Surrogate-model predictions

With surrogate HSE, we obtain for the Te–vacancy complex ($\mathrm{Te_{O}}$–$\mathrm{V_{O}}$) in monoclinic hafnium oxide a binding energy (positive if they attract) (Te_O(0) + v_O(+2) → Te_O–v_O(+2)) of 1.82 eV.

Calculations on the Cl–H complex ($\mathrm{Cl_{i}}$–$\mathrm{H_{i}}$) in zinc-blende gallium arsenide (F$\bar{4}$3m, cubic) with estimated HSE yield a binding energy (positive if they attract) (between neutral defects) of 1.75 eV.

Calculations on Fe on Zn's site next to Na on Zn's site in zinc-blende ZnS (F-43m) with surrogate HSE yield a binding energy (positive if they attract) (Fe_Zn(0) + Na_Zn(-1) → Fe_Zn–Na_Zn(-1)) of 0.1 eV.

With ML-HSE, we obtain for the Ga–N complex ($\mathrm{Ga_{Al}}$–$\mathrm{N_{O}}$) in α-alumina a binding energy (positive if they attract) (Ga_Al(0) + N_O(0) → Ga_Al–N_O(0)) of 0.15 eV.

With ML-HSE, we obtain for the Ba–F complex ($\mathrm{Ba_{In}}$–$\mathrm{F_{O}}$) in cubic indium oxide a binding energy (positive if they attract) (Ba_In(0) + F_O(+1) → Ba_In–F_O(+1)) of 0.56 eV.

With surrogate HSE, we obtain for the Li–Be complex ($\mathrm{Li_{Zr}}$–$\mathrm{Be_{i}}$) in m-zirconia a binding energy (positive if they attract) (Li_Zr(-3) + Be_i(0) → Li_Zr–Be_i(-3)) of 0.82 eV.

Calculations on the Co–Ni complex ($\mathrm{Co_{i}}$–$\mathrm{Ni_{i}}$) in cubic diamond (carbon) with surrogate HSE yield a binding energy (positive if they attract) (between neutral defects) of 1.67 eV.

With ML-predicted HSE, we obtain for the B–Ca complex ($\mathrm{B_{Mg}}$–$\mathrm{Ca_{Mg}}$) in cubic magnesium oxide (Fm$\bar{3}$m, cubic) a binding energy (positive if they attract) (B_Mg(+1) + Ca_Mg(+1) → B_Mg–Ca_Mg(+2)) of 0.51 eV.

Calculations on a pair made of Cr at an interstitial site and vanadium at an interstitial site in diamond cubic silicon with surrogate HSE yield a binding energy (positive if they attract) (Cr_i(+1) + vanadium_i(0) → Cr_i–vanadium_i(+1)) of 1.03 eV.

With ML-predicted HSE, we obtain for the Zr–vacancy complex ($\mathrm{Zr_{Hf}}$–$\mathrm{V_{O}}$) in monoclinic ordered Hf$_{0.5}$Zr$_{0.5}$O$_2$ (Pc, monoclinic) (ordered mixed crystal) a binding energy (positive if they attract) (Fermi level at the host's own trapped hole's level) of 0.1 eV.

With estimated HSE, we obtain for Nb on W's site next to Sc on W's site in 2H-WSe2 (P63/mmc) a binding energy (positive if they attract) (between neutral defects) of 0.56 eV.

Calculations on the Mg–Na complex ($\mathrm{Mg_{La}}$–$\mathrm{Na_{La}}$) in hexagonal lanthanum oxide with estimated HSE yield a binding energy (positive if they attract) (between neutral defects) of -0.17 eV.

With estimated HSE, we obtain for the Be–Na complex ($\mathrm{Be_{Ge}}$–$\mathrm{Na_{i}}$) in argutite (germanium dioxide) a binding energy (positive if they attract) (Be_Ge(-2) + Na_i(+1) → Be_Ge–Na_i(-1)) of 1.54 eV.

Calculations on N on O's site next to Sn on Ga's site in β-Ga2O3 (C2/m) with ML-estimated HSE yield a binding energy (positive if they attract) (Fermi level at the conduction band's bottom) of 0.77 eV.

Calculations on the Ag–Hf complex ($\mathrm{Ag_{Si}}$–$\mathrm{Hf_{Si}}$) in α-quartz silica (P3$_2$21, trigonal) with estimated HSE yield a binding energy (positive if they attract) (Ag_Si(-1) + Hf_Si(0) → Ag_Si–Hf_Si(-1)) of 0.94 eV.

Calculations on the Ag–H complex ($\mathrm{Ag_{C}}$–$\mathrm{H_{i}}$) in 3C-silicon carbide (F$\bar{4}$3m, cubic) with surrogate HSE yield a binding energy (positive if they attract) (Ag_C(0) + H_i(+1) → Ag_C–H_i(+1)) of 1.47 eV.